| Formula | Space group | System | Theory | Remark | Result |
|---|---|---|---|---|---|
| Y3Pd12Al | P4/mmm | (001) surface | ML-RPBE | - | DFT-RPBE adsorption energy E<sub>ads</sub> of N 0.37 eV |
| amorphous Zn50In34Sn10Ge6 oxide | - | - | ML-r2SCAN+rVV10 | a learned potential made the glass | formation energy -1.68 eV atom⁻¹ |
| I41/a BaAu2O4(100) on P42/mnm SnO2(100) | - | - | ML-r2SCAN+rVV10 with HSE06 band edges | - | valence band offset ΔE<sub>v</sub> (positive if lower in the substrate) 1.26 eV |
| AlS2 | P21/c | (100) surface, from the bulk band edges | ML-r2SCAN+rVV10 | - | ionisation energy 6.23 eV |
| amorphous Hf47Sc42La11 oxide | - | - | ML-r2SCAN with HSE06's shift | a learned potential made the glass; this method failed a lab check | predicted Tauc band gap 5.44 eV |
| Cd1 Ga1 P1 Se1 | R3m | Ge<sub>Ga</sub> | ML-DD-RSH-CAM | further charges may be stable | (+/0) thermodynamic transition level above the valence band edge 1.78 eV |
| anti-K2NiF4-type K<sub>4</sub>OBr<sub>2</sub> | - | - | ML-r2SCAN and r2SCAN+rVV10 | - | ε<sub>∞</sub> 2.55 |
| amorphous GaAsSbSe (atomic ratio Ga:As:Sb:Se = 24:30:14:32) | - | - | an ML model of a learned potential | - | mass density 4.98 g/cm^3 |
| C10H9NO | P21 | - | ML-r2SCAN+rVV10 and HSE06 | - | static dielectric constant ε<sub>0</sub> 3.75 |
| Ag1 Au1 Pd2 Sc4(10-14) | R-3m | - | ML-r2SCAN | - | workfunction 3.39 eV |
| C<sub>6</sub>H<sub>11</sub>N<sub>2</sub>O<sub>4</sub>P | P-1 | - | ML-r2SCAN+rVV10 | - | predicted band gap 3.72 eV |
| Ag4 Se5 Sn1(100) | P1 | - | ML-r2SCAN | - | ionisation energy 5.42 eV |